Estimates, from a fitted model

For each compound: ML-estimated band gap [electronvolts]; ML-estimated enthalpy of formation [eV/atom]; ML-estimated volume per atom [Å³]; ML-estimated thermal conductivity k [W/mK]
SrPdPt$_2$O$_{5.4}$N$_{0.6}$: 0.97 -1.1 12.68 3.45
Ba5(GaO4)2: 4.41 -2.8 17.47 1.82
CuTa$_2$SiO$_8$: 2.78 -2.7 11.42 2.89
AgAl$_3$Te$_5$: 2.30 -0.54 30.3 1.43
Cu$_3$DyRb$_2$Te$_4$: 1.24 -0.9 28.6 0.79
As6Pd11O26: 2.10 -1.0 13.59 8.8
RbTe$_2$O$_6$: 1.37 -1.3 14.97 3.13
Nd3WBr0.75Cl2.25O6: 3.50 -3.1 15.82 1.32
Cs2BiAgI4.27Br1.73: 2.00 -1.0 41.2 0.276
Cd$_{0.05}$Zn$_{1.95}$NCl: 3.11 -0.76 16.88 3.91
HfCs$_2$Br$_2$Cl$_4$: 4.71 -2.2 32.7 0.58
Bi2SeBr2O11: 3.79 -0.57 15.10 1.02
NiCSeO: 1.93 -0.42 17.33 5.2
MnSiO$_6$Br$_6$: 1.76 -1.1 23.0 1.37
Ca$_{0.475}$Eu$_{0.475}$Cd$_2$As$_2$: 0.71 -0.68 24.5 1.77
Ce2MnO4: 2.42 -3.3 14.31 2.96